According to ML-r2SCAN, Nb3Ti on a-Al2O3, interfacial oxygen 4.5 nm⁻² (remark: a learned potential made the glass; this method failed a lab check) has an effective work function of 3.98 eV.
According to ML-r2SCAN, crystalline V3TiC4 on a-ZrO2 (remark: a learned potential made the glass; this method failed a lab check) has an effective work function of 4.33 eV.